According to ML-r2SCAN with hybrid band edges, amorphous B0.6Y0.4O1.29N0.14 on Ge (remark: a learned potential made the glass; this method failed a lab check) has an electron barrier of 3.39 eV.
According to ML-r2SCAN with hybrid band edges, amorphous Si2O5 on GaN (remark: a learned potential made the glass; this method failed a lab check) has an electron barrier of 3.95 eV.
At the ML-r2SCAN with hybrid band edges level, a-Lu0.6P0.4O1.9 on top of silicon (remark: a learned potential made the glass; this method failed a lab check) shows an electron barrier of 2.72 eV.
According to ML-r2SCAN with hybrid band edges, a-Sr0.9Hf0.1O1.1 on top of gallium nitride (remark: a learned potential made the glass; this method failed a lab check) has an electron barrier of 1.20 eV.
At the ML-r2SCAN with hybrid band edges level, a-Y2O3 on top of 3C-SiC (remark: a learned potential made the glass; this method failed a lab check) shows an electron barrier of 2.61 eV.
According to ML-r2SCAN with hybrid band edges, a-Si0.8Pr0.2O1.16N0.5 on top of gallium nitride (remark: a learned potential made the glass; this method failed a lab check; 4f levels left out) has an electron barrier of 2.81 eV.
According to ML-r2SCAN with hybrid band edges, a-Be0.5Si0.5O1.09N0.27 on top of InGaAs2 (remark: a learned potential made the glass; this method failed a lab check) has an electron barrier of 4.14 eV.
According to ML-r2SCAN with hybrid band edges, a-AlScO3 on top of indium antimonide (remark: a learned potential made the glass; this method failed a lab check) has an electron barrier of 3.43 eV.
At the ML-r2SCAN with hybrid band edges level, a-La0.6Al0.4O1.09P0.27 on top of gallium nitride (remark: a learned potential made the glass; this method failed a lab check) shows an electron barrier of 1.58 eV.
At the ML-r2SCAN with hybrid band edges level, a-Mg0.9Hf0.1O1.1 on top of gallium arsenide (remark: a learned potential made the glass; this method failed a lab check) shows an electron barrier of 1.65 eV.
At the ML-r2SCAN with hybrid band edges level, amorphous Hf0.8Lu0.2O1.38N0.35 on 4H-SiC (remark: a learned potential made the glass; this method failed a lab check) shows an electron barrier of 0.31 eV.
According to ML-r2SCAN with hybrid band edges, a-Hf0.5Mg0.5O1.09N0.27 on top of gallium nitride (remark: a learned potential made the glass; this method failed a lab check) has an electron barrier of 1.30 eV.